Estimates, from a fitted model

# ML-estimated band-gap energy [electron-volts]
Cd6.96Zn0.04B3O9F5, 3.99
AgInTe1.8Se0.2, 0.93
cubic Al0.6Ga0.4Sb (F-43m), 1.31
LiGa0.52In0.48Te2 (I-42d), 1.86
Cu12Ge17(B4O29)2, 3.49
Ta0.5Hf0.5As0.43O1.57, 1.17
Al0.56Ga0.44P, 2.39
Dy2CdTe4, 1.13
Tl6Se0.9Te0.1I4, 1.83
hexagonal GdCdS3 (P6_3cm), 2.26
RbZn6SbSe2S6, 2.31
K0.2Rb0.8YS2, 3.95
RbMo0.6Sb2.4I7, 1.26
Tl2TeSe3, 1.13
CuBiSBr2, 1.13
AgAl0.96Y0.04Te2, 2.23